Estimates from a network trained on simulations

Calculations on Al2BaTe2Se2 in #66 (at T = 300 K) with ML-r²SCAN+rVV10 yield a lattice thermal diffusivity αL of 1.27 mm²/s.
With ML-r²SCAN+U+rVV10, we obtain for HgAl6Mn2I24 in #12 (at T = 300 K) a lattice thermal diffusivity αL of 0.280 mm²/s.